Calculated results with some random noise added

1. monoclinic HfO2, Zr_Hf substitution: approximate HSE06 0/-1 thermodynamic level (from VBM) 5.42 eV
2. ZrO2 (P42/nmc), migration of interstitial N, tetragonal, charge +3: approximate HSE06 (remark: The lowest form's or the saddle's largest moves, in the smaller cell and then in HSE06, add up to over 0.8 Å, so HSE06's value is less sure) migration energy (in all three dimensions) 1.6 eV